tetragonal Au3Ga4MgSr2 [P-4m2]
functional: ML-r²SCAN
plasma frequency: 5.14 eV

tetragonal ordered YTe0.8S0.2 [I4/mmm]
functional: ML-r²SCAN+rVV10
plasma frequency: 3.46 eV

rhombohedral Pt19Sr5 [R-3m]
functional: ML-r²SCAN
plasma frequency: 3.18 eV

monoclinic Ca3Ge2Y2 [C2/m]
functional: ML-r²SCAN
plasma frequency: 1.76 eV

triclinic Ag2AlInPt2Zr2 [P1]
functional: ML-r²SCAN
plasma frequency: 2.13 eV

Sc12Nb8V2Zn3Pd15 [P4/mmm]
functional: ML-r²SCAN
plasma frequency: 3.07 eV

P2TiPd [Cm]
functional: ML-r²SCAN
plasma frequency: 3.43 eV

rhombohedral Fe2Ir14Mg7Sn6 [R3]
functional: ML-r²SCAN
plasma frequency: 2.56 eV

Pb7BiTe8 [Fm-3m]
functional: ML-r²SCAN
plasma frequency: 2.57 eV

orthorhombic GaPdW2 [Cmcm]
functional: ML-r²SCAN
plasma frequency: 4.20 eV

cubic Fe6Ge3Pd16SrZn3 [F-43m]
functional: ML-r²SCAN
plasma frequency: 3.24 eV

orthorhombic I3MnTi4 [Amm2]
functional: ML-r²SCAN, from the Fermi surface
⟨ω_p⟩: 1.35 eV

Mg4AlIr5 [P4/mmm]
functional: ML-r²SCAN
plasma frequency: 7.30 eV

tetragonal Ca6Ir2NiTiV2 [P-4m2]
functional: ML-r²SCAN
plasma frequency: 2.02 eV

orthorhombic Ag2Sr5Zn2 [Cmce]
functional: ML-r²SCAN
plasma frequency: 2.42 eV

orthorhombic PRh2Zr [Cmcm]
functional: ML-r²SCAN
plasma frequency: 3.55 eV

monoclinic C3Co9Ge15Ta2V4 [C2/c]
functional: ML-r²SCAN
plasma frequency: 1.70 eV

rhombohedral Co10Ge5Mn4Sc [R-3m]
functional: ML-r²SCAN
plasma frequency: 3.37 eV

Hf6Fe5Cu [Immm]
functional: ML-r²SCAN
plasma frequency: 3.66 eV

orthorhombic GdGeRh2Y [Imm2]
functional: ML-r²SCAN
plasma frequency: 3.33 eV

orthorhombic BaPdPtSr [Amm2]
functional: ML-r²SCAN
plasma frequency: 1.02 eV

Hf5NbRh4 [P4/mmm]
functional: ML-r²SCAN
plasma frequency: 4.66 eV

triclinic AgGe5In2 [P-1]
functional: ML-r²SCAN
plasma frequency: 3.10 eV

TaVTe5 [P21/m]
functional: ML-r²SCAN+rVV10
plasma frequency: 1.83 eV